These calculated values have been blurred a little, so none is exact

[approximate HSE06] wurtzite ZnO [P63mc], F on O's site next to Li on Zn's site (remark: Li_Zn probably holds its hole too weakly here): binding energy (Fermi energy at mid-gap, positive if bound) = 1.2 eV
[approximate HSE06] β-Ga₂O₃ [C2/m], (Sn_Ga–Oᵢ) defect complex: binding energy (Fermi energy at the conduction band edge, positive if bound) = 1.42 eV